Machine-learning estimates, not calculations

Within ML-estimated HSE06, a nearest-neighbor pair of substitutional lanthanum on the gallium sublattice and an arsenic atom occupying a nitrogen site in α-GaN is found to have a binding energy (positive if they attract) (As_N(+1) + La_Ga(+1) → As_N–La_Ga(+2)) of 0.36 eV.

The La_Ge-Na_Ge complex in alpha-quartz GeO2 was studied in estimated HSE06, where its binding energy (positive if they attract) (between neutral defects) equals 2.72 eV.

The B_Ga-Co_i pair in CuAu-I ordered InGaAs2 (P-4m2) (an ordered alloy) was studied in ML-estimated HSE06 (remark: shallow levels aren't counted), where its E(+2/+1) − E_VBM equals 0.1 eV.

Within surrogate HSE06, silicon on the aluminum site next to a nickel atom at an interstitial site in α-Al2O3 is found to have a binding energy for all-neutral constituents of 1.39 eV.

Within ML-HSE06, the P_Si-Re_Si complex in SiGe, ordered as zinc blende (the real alloy is random) is found to have a binding energy at E_F = the conduction band's bottom of 0.4 eV.

Within ML-estimated HSE06, Sn on In's site next to Zr on Zn's site in InGaZnO4 (P2/m) (an ordered alloy) is found to have a binding energy associated with Sn_In(+1) + Zr_Zn(+2) → Sn_In–Zr_Zn(+3) of -0.51 eV.

Within ML-estimated HSE06, substitutional Fe on the Hf site next to Si substituting for Hf in Hf0.5Zr0.5O2 in hafnia's polar orthorhombic form, with Hf and Zr in alternate (001) planes (remark: shallow levels aren't counted) is found to have a -2/-3 thermodynamic level (from VBM) of 5.22 eV.

Interstitial N and Sn substituting for Hf side by side in monoclinic HfO2 was studied in ML-HSE06 (remark: shallow levels aren't counted), where its thermodynamic +2/+1 level above the valence band equals 2.04 eV.

Within estimated HSE06, the nearest-neighbour pair of Ag at a site normally held by Ga and a single N atom replacing O in β-Ga2O3 is found to have a binding energy for Ag_Ga(0) + N_O(+4) → Ag_Ga–N_O(+4) of 2.23 eV.

W migration by the vacancy mechanism in Ge (Fd-3m) (diamond-cubic, on Ge's site, paired with a vacancy of Ge, charge +3) was studied in ML-predicted HSE06, where its migration energy equals 1.79 eV.

Within ML-HSE06, a Nb atom occupying a Ga site next to a Fe atom at an interstitial site in zinc-blende GaAs is found to have a neutral-state association energy of 0.36 eV.

Mobile interstitial Co, q = +3 in litharge-type SnO was studied in estimated r2SCAN, where its migration barrier equals 1 eV.

Within surrogate HSE06, a nearest-neighbor pair of fluorine on the oxygen site and calcium in place of one magnesium atom in MgO (Fm-3m) (remark: shallow levels aren't counted) is found to have a distance of the +1/-1 level below the conduction band of 0.07 eV.

A Mg_B substitution paired with Na replacing a B atom in BN (F-43m) was studied in ML-HSE06, where its binding energy (positive if they attract) (Mg_B(0) + Na_B(+1) → Mg_B–Na_B(+1)) equals 1.77 eV.

Within estimated r2SCAN, interstitial N atoms, q = -1 in Cu2O (Pn-3m) (cuprite) is found to have an activation energy for migration of 1.24 eV.

The nearest-neighbour pair of Fe occupying one Zr site and a vacant Si site in zircon (ZrSiO4) was studied in ML-HSE06, where its binding energy of the pair in charge state 0 equals 0.64 eV.

Within ML-predicted HSE06, the Be_Sn-P_O pair in rutile SnO2 is found to have a binding energy (positive if they attract) (Be_Sn(0) + P_O(+3) → Be_Sn–P_O(+3)) of 5.6 eV.

Within estimated HSE06, the As-on-N substitution paired with P on the N sublattice at nearest-neighbour distance in wurtzite AlN is found to have a binding energy (positive if they attract) (As_N(+1) + P_N(+1) → As_N–P_N(+2)) of 1.21 eV.

O substituting for P with Ta at a site normally held by In as its nearest neighbour in zinc-blende InP (F-43m) was studied in ML-predicted HSE06 (remark: shallow levels aren't counted), where its +2/+1 level, VBM-referenced equals 0.48 eV.

Ru hopping via vacancies in SiC (P63mc) (4H, on C's site, paired with a vacancy of C, charge +2) was studied in ML-r2SCAN, where its rate-limiting migration barrier equals 5.32 eV.

Hafnium migration by the interstitial mechanism in LiTaO3 (R3c) (rhombohedral, charge +4) was studied in ML-estimated r2SCAN, where its rate-limiting migration barrier equals 2.98 eV.

As on C's site next to Zn on C's site in diamond was studied in ML-predicted HSE06, where its energy released by the reaction As_C(+1) + Zn_C(-1) → As_C–Zn_C(0) equals 1.75 eV.

The Cl-on-O substitution in the first coordination shell of a vacant Ti site in anatase (TiO2) was studied in surrogate HSE06, where its stabilization energy of the pair in Cl_O(+1) + v_Ti(0) → Cl_O–v_Ti(+1) equals 1.69 eV.

Within ML-estimated HSE06, an oxygen vacancy beside cadmium substituting for silicon in HfSiO4 (I41/amd) is found to have a binding energy evaluated at the valence band's top of 1.22 eV.

A complex of the copper interstitial and the vanadium interstitial in low quartz (SiO$_{2}$) was studied in ML-predicted HSE06, where its binding energy (positive if they attract) (between neutral defects) equals 2.79 eV.

Within estimated r2SCAN, Ca on interstitial sites, q = +2 in bixbyite Sc2O3 is found to have a migration barrier of 1.85 eV.

Zn on the Zr site paired with a Zr vacancy [-6] in ZrO2 (tetragonal) was studied in estimated r2SCAN, where its rate-limiting migration barrier equals 2.53 eV.

Within ML-HSE06, lanthanum substituting for strontium next to a Cl_i interstitial in tetragonal SrTiO3 (remark: shallow levels aren't counted) is found to have a transition level above valence band (+1/0) of 2.55 eV.

Bi migration by the interstitial mechanism in Y2O3 (Ia-3) (bixbyite, charge -1) was studied in surrogate r2SCAN, where its migration barrier equals 1.31 eV.

Within ML-HSE06, substitutional W on the Mo site immediately neighbouring an interstitial Cu atom in 2H-MoS2 (P63/mmc) (remark: shallow levels aren't counted) is found to have a ε(0/-1) referenced to the valence band edge of 1.42 eV.

B on Si's site next to Zn on Si's site in β-Si3N4 was studied in surrogate HSE06, where its binding energy for E_F pinned at the conduction band's bottom equals -1.05 eV.

Te in place of one O atom beside Ag at a Zn site in wurtzite ZnO was studied in ML-HSE06 (remark: shallow levels aren't counted), where its transition level above valence band (0/-1) equals 1.57 eV.